ML-r2SCAN and HSE06 gives MnTe in Fm3̄m a high-frequency relative permittivity of 10.4.

ML-r2SCAN+U gives Rb₃Mo₂O₈ in C2/c a bulk modulus B_0 of 22.7 GPa.

ML-HSE06 predicts that BaAlGaSi₃O₁₀ (110) in I4mm (from the bulk band edges) has an ionization energy of 8.78 eV.

ML-r2SCAN+rVV10 gives the Tl(0001)/TaN-terminated Ta₂N(112̄1) (ε-Fe2N structure) interface (remark: this method failed a lab check) an interface separation energy of 1.75 J/m^2.

ML-HSE06 predicts that ordered ScAs₀.₈P₀.₂ in I4/mmm has a predicted band gap of 0.00 eV.

ML-r2SCAN+rVV10 with HSE06 band edges predicts that the Ti(0001)/Li₃PO₄(110) (lithiophosphate structure) interface has a φ_Bn of 3.23 eV.

ML-r2SCAN+rVV10 predicts that amorphous Zn₀.₆₁Sr₀.₃₉O (remark: a learned potential made the glass) has a density (d) of 5.05 g/cm³.

ML-HSE06+SOC predicts that AlSb/InP on GaSb(001) (remark: this method failed a lab check) has a band offset CBM(InP) − CBM(AlSb) of -0.97 eV.

ML-r2SCAN predicts that KNbSeO₆ in P3 has a valence-band hole effective mass of 9.8 m0.

ML-r2SCAN predicts that TmRh₂Ge₂ in P4mm has a bulk modulus B_0 of 148 GPa.

ML-r2SCAN+U predicts that CuTi(SO4)2 in C2/m has a valence-band hole effective mass of 16.7 m0.

ML-r2SCAN+rVV10 gives 1L Sb₂Te₃/Cd(101̄0) a work per unit area to rigidly separate the interface of 0.45 J/m^2.

ML-r2SCANh predicts that Ba₂PdIrO₆ in C2/m has an ε(0) of 17.0.

ML-r2SCAN gives Pd₁₃Mn₃ in Cm a Drude plasma frequency of 3.49 eV.

ML-r2SCAN gives InBi on top of AlP(110) an interfacial energy γ of 0.86 J/m^2.

ML-r2SCAN with HSE06's shift predicts that amorphous Sb₄₇Se₁₈Te₃₅ (remark: a learned potential made the glass; this method failed a lab check) has a predicted Tauc bandgap E_g of 0.65 eV.

ML-r2SCAN+rVV10 with HSE06 band edges gives a Cu₃Ge(100) (Pmmn) contact on Si₃N₄(0001) (P6₃/m) (remark: this method failed a lab check) a φ_Bn of 4.47 eV.

ML-r2SCAN+rVV10 predicts that the neutral Mn vacancy (V_Mn) in CaMnSe₂ in P3̄m1 (Mn-rich) has a formation energy E_f of 2.53 eV.

ML-RPBE predicts that ZrScMo₂ (112̄0) in P3m1 has an E_ad of N using RPBE of -2.49 eV.

ML-r2SCAN+rVV10 predicts that amorphous As₁₅Ge₂₃Sb₅Se₅₇ (remark: a learned potential made the glass) has a formation energy per atom (E_form) of -0.13 eV per atom.

ML-r2SCAN with hybrid band edges gives the Ti₀.₇Zr₀.₃O₁.₂₂N₀.₅₂/4H-SiC interface (remark: a learned potential made the glass; this method failed a lab check) a conduction band offset (Ti₀.₇Zr₀.₃O₁.₂₂N₀.₅₂ relative to 4H-SiC) of -0.83 eV.

ML-r2SCAN gives amorphous Ge₂₈Se₅₃Te₁₉ (remark: a learned potential made the glass) a zero-frequency dielectric constant of 10.7.

ML-r2SCAN with HSE06 band edges gives Te at the Sb position (Te_Sb) in YMo₂SbO₉ in C2/c (in the growth that favours it most) (remark: further charges may be stable) an E_form (E_F at midgap) of 0.55 eV.

ML-r2SCAN+rVV10 gives bilayer SbAsO₃ (remark: this method failed a lab check) a separation energy per unit area of 0.358 J/m^2.